ZnS$_{1-x}$Se$_{x}$ (x = 0.5625)/Si$_{1-x}$Ge$_{x}$ (x = 0.5) heterojunction, coherently strained to (001)-oriented Si / ML-HSE06 with spin–orbit coupling (remark: this method failed a lab check) / VBM of ZnS$_{0.4375}$Se$_{0.5625}$ relative to Si$_{0.5}$Ge$_{0.5}$: -1.30 eV
Fm$\bar{3}$m Cu(111) deposited on P4$_{2}$/mnm SnO$_{2}$(101), fit 3 / ML-r2SCAN+rVV10 (remark: this method failed a lab check) / interface separation energy: 1.84 J/m2